According to ML-r2SCAN+rVV10, CuZn(110) on Si-ended RuSi(111) (caesium chloride structure) (remark: this method failed a lab check) has an interfacial cleavage energy of 2.65 J m⁻². At the ML-r2SCAN+rVV10 level, Ta8Te32Ir7Rh [P-1] shows a ħω_p of 1.06 eV. According to ML-r2SCAN+rVV10 with HSE06 band edges, I41md TaAs(103) on R-3c GaF3(10-11), fit 2 (remark: this method failed a lab check) has a Schottky barrier to the conduction band of 1.49 eV. According to ML-HSE06 with spin–orbit coupling, In0.75Ga0.25As0.4375P0.5625/AlAs0.6875Sb0.3125 on In0.75Al0.25As(001) (remark: this method failed a lab check) has a conduction band discontinuity ΔE$_c$ (positive if higher in the second layer) of 0.65 eV. At the ML-DFT (r2SCAN) level, B$_3$Ir$_3$Ni [P1] shows a ħω_p of 3.06 eV. At the ML-r2SCAN+rVV10 level, Cu$_2$In$_2$LaMo [C2] shows an E$_{form}$ of -0.16 eV per atom. According to ML-r2SCAN+rVV10, the NbFeTe$_5$ homobilayer (remark: this method failed a lab check) has a reversible work of separation per unit interface area of 0.354 J m⁻². According to ML-DFT-PBEsol, B$_2$Ni$_5$P [I4/mcm] has a room-temperature resistivity of 27.8 μΩ cm. At the ML-r2SCAN+rVV10 level, GaSnInO$_x$ glass (Ga:Sn:In = 43:38:19) (remark: a learned potential made the glass) shows a modulus of elasticity in tension of 124 GPa. According to ML-r2SCAN+rVV10, Rh$_3$Sb$_8$Y$_4$ [I$\bar{4}$2m] has a ħω_p of 3.71 eV. At the ML-DFT (r2SCAN) level, the Al host with S solute at T = 700 K shows a free energy change per solute atom on segregation from the bulk to grain boundaries of -1.04 eV. According to ML-r2SCAN with HSE06 band edges, the N$_\text{O}$ defect in CaGeO$_3$ [P$\bar{1}$] (Δμ at the growth limit of lowest defect ΔH$_f$) (remark: further charges may be stable) has a defect formation enthalpy with the Fermi energy at midgap of 2.58 eV. At the ML-DFT (r2SCAN) level, the Ti host with Co solute at T = 600 K shows a free energy change per solute atom on segregation from the bulk to grain boundaries of -0.66 eV. According to ML-DFT (r2SCAN), La17.3Si16.2Al3.3O63.2 glass (remark: a learned potential made the glass) has a formation energy E$_f$ of -3.37 eV per atom. According to ML-DFT (r2SCAN), amorphous Si97Al3 oxide (remark: a learned potential made the glass) has a formation energy E$_f$ of -2.92 eV per atom. At the ML-RPBE level, Co$_3$O$_2$Sb$_2$(001) surface [C2/m] shows a NH$_2$ adsorption energy using the revised PBE functional of Hammer, Hansen and Nørskov of 0.36 eV. At the ML-r2SCAN+rVV10 level, Ru(0001) on Ti-ended Ti2SC(0001) (211 MAX structure) (remark: this method failed a lab check) shows an interfacial cleavage energy of 5.41 J m⁻². At the ML-DFT (r2SCAN) level, Al and Tl on each other's sites in TlAl3O6 [C2/m] (charge: 0) shows an energy cost of swapping two nearby atoms of 1.28 eV. At the ML-DFT (r2SCAN) level, the (011) surface of ZrNiAs [Pmmn] shows a surface energy per unit area of 1.67 J m⁻². At the ML-hybrid DFT (HSE06) level, AgCl$_6$Fr$_2$Sb [Fm$\bar{3}$m] shows a predicted band-gap energy of 2.14 eV. According to an ML model of a dielectric-dependent hybrid with spin–orbit coupling, the LaGa$_{0.25}$In$_{0.75}$O$_3$–La$_{0.5}$Bi$_{0.5}$ScO$_3$ heterointerface grown on LaScO$_3$(001) (remark: this method failed a lab check) has a conduction band discontinuity ΔE$_c$ (positive if higher in the second layer) of -0.50 eV. At the ML-DFT (r2SCAN) level, PdW$_3$(10$\bar{1}$2) surface [P6$_3$/mmc] shows a work function Φ of 4.48 eV. According to ML-hybrid DFT (HSE06), Na$_2$PdSe$_3$ [Cc] has a predicted band-gap energy of 0.98 eV. At the ML-r2SCAN+rVV10 with HSE06 band edges level, the interface between Cu(111) and TiO$_2$(101) (anatase type) shows a Schottky barrier to the conduction band of 0.15 eV. At the ML-r2SCAN on a learned potential's paths level, platinum interstitial migration in Au$_2$Pt$_{10}$Y$_6$Zn$_7$ [Cmmm] (path: the easiest) shows a migration barrier E$_m$ of 0.91 eV. According to ML-r2SCAN+rVV10, Te$_{0.51}$Ge$_{0.3}$As$_{0.19}$ glass (remark: a learned potential made the glass) has a modulus of elasticity in tension of 23.7 GPa. At the ML-r2SCAN+rVV10 with HSE06 band edges level, In(101) on BaO-ended BaSnO3(001) (cubic perovskite structure) shows a Schottky barrier to the conduction band of -0.46 eV. According to ML-r2SCAN on a learned potential's paths, C migration by the vacancy mechanism in Si8C7 [C222] (path: the easiest) has a migration barrier E$_m$ of 3.73 eV. At the ML-DFT (r2SCAN) level, β-As$_2$Cu$_2$O$_7$ shows a hole effective mass m$_h$* of 4.9 mₑ. According to ML-hybrid DFT (HSE06), AgCl$_6$Pb [C2/m] has a predicted band-gap energy of 1.51 eV. According to ML-r2SCAN+rVV10, ML GaS contacted by Rh(100) has an unrelaxed work of adhesion of 1.46 J m⁻². At the ML-r2SCAN+U level, CaMn$_2$O$_{14}$P$_4$ [P$\bar{1}$] shows an electron effective mass m* of 3.1 mₑ.